Surrogate-model predictions for possibly hypothetical materials (not first-principles results).

The (20-21) surface of YNi3Zn2 [P6/mmm] was studied in ML-PBEsol, where its surface energy σ equals 1.81 J/m2. the Bi4Rb2Se7(0001) surface [P31c, #159] was studied in ML-r²SCAN+rVV10, where its surface energy σ equals 0.30 J/m2.